Rough figures, taken from calculations and perturbed at random.

We consider a B(Si)-B(Si) pair in zinc blende SiGe (an ordered alloy) (remark: B_Si–B_Si(-2) can rearrange into a lower defect; B_Si(-1) can rearrange into a lower defect), for which the approximate HSE06 binding energy E_b (neutral pair from neutral constituents, positive means attraction) is -0.57 eV.
Approximate HSE06 puts the binding energy E_b (neutral pair from neutral constituents, positive means attraction) for a Ga(Al)-La(Al) pair in alpha-Al2O3 at about -0.19 eV.
As for a Si(N)-Ti(Si) pair in beta-Si3N4, the binding energy E_b (neutral pair from neutral constituents, positive means attraction) with approximate HSE06 comes out at about 1.1 eV.
The binding energy E_b (neutral pair from neutral constituents, positive means attraction) that approximate HSE06 assigns to a C(N)-C(N) pair in β-Si3N4 is about 2.21 eV.
Approximate HSE06 | a Pt(Si)-Zn(Si) pair in diamond cubic Si (Fd-3m, No. 227) | binding energy E_b (neutral pair from neutral constituents, positive means attraction) | about 1.3 eV
